Estimated by a model fitted to DFT

crystal & symmetry & case & method & result \\
\hline
BN & F-43m & single Mn atom replacing B with an extra H atom between lattice sites as its nearest neighbour & ML-predicted HSE06 & neutral-state association energy 3.39 eV \\
hexagonal La2O3 & - & C on the O site next to Sr at a La site & estimated HSE06 & binding energy (positive if they attract) (C_O(0) + Sr_La(-1) → C_O–Sr_La(-1)) 0.14 eV \\
Hf0.5Zr0.5O2 in hafnia's polar orthorhombic form, with Hf and Zr in alternate (001) planes & - & interstitial Co as a nearest neighbour of Ti at a site normally held by Zr & ML-predicted HSE06 & binding energy (positive if they attract) (between neutral defects) 0.99 eV \\
InGaZnO4 & P2/m & Na on the In sublattice adjacent to Li substituting for In, an ordered alloy & estimated HSE06 & binding energy (positive if they attract) (Fermi level at the conduction band's bottom) -1.46 eV \\
baddeleyite-type HfO2 & - & Be atom at an interstitial site next to an extra, interstitial Mn atom & ML-predicted HSE06 & defect-pair binding energy for Be_i(+2) + Mn_i(+3) → Be_i–Mn_i(+5) -0.94 eV \\
bixbyite In2O3 & Ia-3 & substitutional Ta on the In sublattice beside Hf substituting for In & estimated HSE06 & binding energy when E_F lies at the host's own trapped hole's level -0.58 eV \\
α-quartz SiO2 & - & C_Si-Zn_Si complex & ML-HSE06 & energy released by the reaction C_Si(0) + Zn_Si(0) → C_Si–Zn_Si(0) 1.32 eV \\
wurtzite GaN & - & Ga_i defect immediately neighbouring Y occupying one Ga site & estimated HSE06 & complex binding energy with E_F at the conduction band's bottom 0.54 eV \\
monoclinic ZrO2 & - & Na_Zr substitution beside a Li atom occupying a Zr site & ML-estimated HSE06 & fixed-charge binding energy (q = 0) 1.45 eV \\
wurtzite ZnO & - & Hf_Zn-F_i pair & estimated HSE06 & binding energy when E_F lies at the conduction band's bottom 1.28 eV \\
Si2N2O & Cmc21 & complex of interstitial Cr and the P_Si substitutional defect at nearest-neighbour separation & estimated HSE06 & binding energy at E_F = the conduction band's bottom 1.11 eV \\
silicon & - & Cl_Si-Pt_Si pair & ML-estimated HSE06 & binding energy (positive if they attract) (Cl_Si(0) + Pt_Si(-1) → Cl_Si–Pt_Si(-1)) 1.91 eV \\
α-Al2O3 & - & F on O's site next to interstitial Li & estimated HSE06 & binding energy (Fermi level at the conduction band's bottom) 1.27 eV \\
zinc-blende SiGe & F-43m & substitutional Ga impurity at the Si site complexed with a vanadium interstitial, an ordered alloy & ML-HSE06 & binding energy of the complex (positive = bound) for EF at the CBM 0.29 eV \\
β-Ga2O3 & - & beryllium substituting for gallium next to a beryllium interstitial & surrogate HSE06 & defect-pair binding energy for Be_Ga(-1) + Be_i(+2) → Be_Ga–Be_i(+1) 1.77 eV \\
Ge-I & - & Br substituting for Ge paired with Al substituting for Ge at nearest-neighbour distance & ML-HSE06 & reaction energy gain for Al_Ge(-1) + Br_Ge(+3) → Al_Ge–Br_Ge(+2) 1.34 eV \\
2H-WS2 & P63/mmc & Nb_W-Se_S complex & surrogate HSE06 & binding energy when E_F lies at the conduction band's bottom -0.06 eV \\
rutile SnO2 & - & first-neighbour pair formed by an interstitial Cr atom and a vacancy on the O sublattice & estimated HSE06 & complex binding energy, v_O(+2) + Cr_i(+1) → v_O–Cr_i(+3) 0.1 eV \\
3C-SiC & - & one B atom in place of a host Si atom next to S substituting for C & ML-estimated HSE06 & binding energy for B_Si(-1) + S_C(+2) → B_Si–S_C(+1) 2.1 eV \\
zinc-blende InP & - & nearest-neighbour configuration of a single As atom replacing In and the La-on-In substitution & ML-predicted HSE06 & binding energy (positive if they attract) (As_In(+1) + La_In(0) → As_In–La_In(+1)) 0.26 eV \\
cubic Sc2O3 & - & Mg on Sc's site next to a vacancy of Sc & ML-estimated HSE06 & reaction energy gain for Mg_Sc(-1) + v_Sc(+1) → Mg_Sc–v_Sc(0) 0.87 eV \\
zinc-blende GaAs & - & O on As's site next to interstitial Li & surrogate HSE06 & complex binding energy with E_F at the valence band's top -0.14 eV \\
wurtzite AlN & - & nearest-neighbour configuration of S at a site normally held by N and an interstitial K atom & estimated HSE06 & binding energy (positive if they attract) (Fermi level at the valence band's top) -0.51 eV \\